CuGaGeMgRh₄ (Fm3̄m) | ML-DFT-r2SCAN | plasma frequency: 4.84 eV
Mg28SnRh3 (P-6m2) | ML-DFT-r2SCAN | plasma frequency: 3.93 eV
Ca2Cu4Al3Pb (P-4m2) | ML-DFT-r2SCAN | plasma frequency: 5.32 eV
CuFePt₂Sn₂Ti₂ (P4̄m2) | ML-DFT-r2SCAN | plasma frequency: 2.57 eV
GaIr₁₈Mn₄Ti₃ (P4/mmm) | ML-DFT-r2SCAN | plasma frequency: 3.86 eV
Ba4SnP (C2/c) | ML-DFT-r2SCAN | plasma frequency: 1.13 eV
Ge₃Sr₄Zn (Pmm2) | ML-DFT-r2SCAN | plasma frequency: 2.04 eV
Bi₃Ca₂ (Pnna) | ML-r²SCAN+rVV10 | plasma frequency: 3.19 eV
FeMnNbTi (P6₃/mcm) | ML-DFT-r2SCAN | Drude plasma frequency calculated with r2SCAN: 3.18 eV
Mo4InGaC2 (P-6m2) | ML-DFT-r2SCAN | plasma frequency: 4.77 eV
HfVRu (Imma) | ML-DFT-r2SCAN | plasma frequency: 4.05 eV
Ca₂P₄Pd₃Ru (P4̄m2) | ML-DFT-r2SCAN | plasma frequency: 3.57 eV
Ti4ZnHf2 (Cmcm) | ML-r²SCAN, from the Fermi surface | direction-averaged plasma frequency: 2.40 eV
CaTiPd2 (P4/mmm) | ML-DFT-r2SCAN | plasma frequency: 4.05 eV
BiO₇RaY₂ (Pmm2) | ML-r²SCAN, from the Fermi surface | direction-averaged plasma frequency: 0.98 eV
MnNiS₃ (R3̄) | ML-DFT-r2SCAN | plasma frequency: 0.82 eV